Estimated by a model fitted to DFT

P6_3/m Nb3Te4(10-10)/I4/mmm NbGa3(001) interface by estimated r²SCAN+rVV10 → work of separation 1.5 J/m²
Fd-3m ZnAl2O4(100)/P-3m1 CaMg2Sb2(0001) interface by estimated r²SCAN+rVV10 → work of separation 1.7 J/m²
La(001) deposited on SnO2(110) by estimated r²SCAN+rVV10 (remark: this method failed a lab check: a work of adhesion's change between two substrates) → work of separation 3.5 J/m²
P6_3/mcm Zr5Al3C(10-11)/R32 Ni3S2(21-31) interface by estimated r²SCAN+rVV10 → work of separation 3.2 J/m²